amorphous As41Ge23Se11Te25 / ML-r2SCAN+rVV10 (remark: a learned potential made the glass) / ρ: 5.02 g/cm^3
amorphous Al0.88Nb0.07W0.05O1.645 / ML-r2SCAN+rVV10 (remark: a learned potential made the glass) / ρ: 3.70 g/cm^3
amorphous Ta2O5-Nb2O5-La2O3 (26 mol% Nb2O5 and 24 mol% La2O3, balance Ta2O5) / ML-r2SCAN+rVV10 (remark: a learned potential made the glass) / ρ: 6.57 g/cm^3
Al21Ta19Zr60 glass / ML-DFT (r2SCAN) (remark: a learned potential made the glass) / ρ: 7.56 g/cm^3
amorphous HfO2-BaO (38 mol% BaO, balance HfO2) / ML-r2SCAN+rVV10 (remark: a learned potential made the glass) / ρ: 7.47 g/cm^3
amorphous Zr0.49Si0.27Ti0.24O2 / ML-r2SCAN+rVV10 (remark: a learned potential made the glass) / ρ: 4.22 g/cm^3
amorphous TiO2-La2O3-HfO2 (29 mol% La2O3 and 7.7 mol% HfO2, balance TiO2) / ML-r2SCAN+rVV10 (remark: a learned potential made the glass) / ρ: 5.49 g/cm^3
Ag14Fe74Ni3Ta9 glass / ML-DFT (r2SCAN) (remark: a learned potential made the glass) / ρ: 9.24 g/cm^3
amorphous Ta36Ge35Ti19Zr10 oxide / ML-r2SCAN+rVV10 (remark: a learned potential made the glass) / ρ: 5.49 g/cm^3
amorphous Si44Ca33Tc23 oxide / ML-r2SCAN+rVV10 (remark: a learned potential made the glass) / ρ: 3.50 g/cm^3
amorphous Hf96Ge4 oxide / ML-r2SCAN+rVV10 (remark: a learned potential made the glass) / ρ: 9.33 g/cm^3
amorphous Sb37Te45S18 / ML-r2SCAN+rVV10 (remark: a learned potential made the glass) / ρ: 5.42 g/cm^3
amorphous Ga10Si41Te49 / ML-r2SCAN+rVV10 (remark: a learned potential made the glass) / ρ: 4.30 g/cm^3
amorphous Mo68Zn32 oxynitride with 28% N / ML-r2SCAN+rVV10 (remark: a learned potential made the glass) / ρ: 5.56 g/cm^3
amorphous La0.56In0.44O1.5 / ML-r2SCAN+rVV10 (remark: a learned potential made the glass) / ρ: 6.44 g/cm^3
amorphous Sn0.73Hf0.24Si0.03O2 / ML-r2SCAN+rVV10 (remark: a learned potential made the glass) / ρ: 7.11 g/cm^3
amorphous Co66P19Si15 / ML-DFT (r2SCAN) (remark: a learned potential made the glass) / ρ: 7.45 g/cm^3
amorphous ZrO2-Ta2O5-HfO2 (19.8 mol% Ta2O5 and 16.8 mol% HfO2, balance ZrO2) / ML-r2SCAN+rVV10 (remark: a learned potential made the glass) / ρ: 6.95 g/cm^3
amorphous WO3-Al2O3-SiO2-Sc2O3 (26.1 mol% SiO2, 17.4 mol% Al2O3 and 6.8 mol% Sc2O3, balance WO3) / ML-r2SCAN+rVV10 (remark: a learned potential made the glass) / ρ: 4.32 g/cm^3
amorphous Ge5S16Sb8Se71 / ML-r2SCAN+rVV10 (remark: a learned potential made the glass) / ρ: 4.08 g/cm^3
amorphous Ge54Se46 / ML-r2SCAN+rVV10 (remark: a learned potential made the glass) / ρ: 4.82 g/cm^3
amorphous Te74Nb26 oxide / ML-r2SCAN+rVV10 (remark: a learned potential made the glass) / ρ: 5.30 g/cm^3
Ge9Ti91 glass / ML-DFT (r2SCAN) (remark: a learned potential made the glass) / ρ: 4.73 g/cm^3
amorphous Al52Y48 oxynitride with 30% N / ML-r2SCAN+rVV10 (remark: a learned potential made the glass) / ρ: 4.20 g/cm^3
amorphous Sb43Se38Te19 / ML-r2SCAN+rVV10 (remark: a learned potential made the glass) / ρ: 5.48 g/cm^3
amorphous As50Se45Sn5 / ML-r2SCAN+rVV10 (remark: a learned potential made the glass) / ρ: 4.62 g/cm^3
amorphous Si0.82B0.09Sr0.09OxNy (N/(N+O) = 0.66) / ML-r2SCAN+rVV10 (remark: a learned potential made the glass) / ρ: 2.95 g/cm^3
amorphous Hf0.94Al0.06OxNy (N/(N+O) = 0.5) / ML-r2SCAN+rVV10 (remark: a learned potential made the glass) / ρ: 9.84 g/cm^3
Li-Hf-Si-O glass (cation ratio Li:Hf:Si = 84:10:6) / ML-r2SCAN+rVV10 (remark: a learned potential made the glass) / ρ: 3.48 g/cm^3
amorphous Ta61Bi22Si17 oxide / ML-r2SCAN+rVV10 (remark: a learned potential made the glass) / ρ: 7.01 g/cm^3
amorphous HfO2-La2O3-Al2O3 (20.7 mol% La2O3 and 12.7 mol% Al2O3, balance HfO2) / ML-r2SCAN+rVV10 (remark: a learned potential made the glass) / ρ: 7.38 g/cm^3
Co28Fe51Nb9Zr12 glass / ML-DFT (r2SCAN) (remark: a learned potential made the glass) / ρ: 7.93 g/cm^3